These calculated values have been blurred a little, so none is exact

Crystal; Symmetry; Case; Functional; Transition level above valence band (-3/-4) [eV]
o-hafnium oxide; Pca2₁; C–Sr complex (C_O–Sr_Hf); approximate HSE06; 4.23